ML-DFT-r2SCAN predicts that a rhombohedral B12 Ba3 H20 N14 P6(3-1-21) slab (space group R-3) (from the bulk band edges) has an ionisation energy of 5.5 eV.

ML-DFT-HSE06 predicts that the (10-10) surface of In2TeS6 (space group P321) (from the bulk band edges) has an ionisation energy of 6.6 eV.

ML-DFT-r2SCAN gives a tetragonal F8 Na1 Y1 Zn2(101) slab (space group I422) (from the bulk band edges) an ionisation energy of 8.4 eV.

ML-DFT-HSE06 gives a trigonal C2 Cs2 Pt1(11-20) slab (space group P-3m1) (from the bulk band edges) an ionisation energy of 2.9 eV.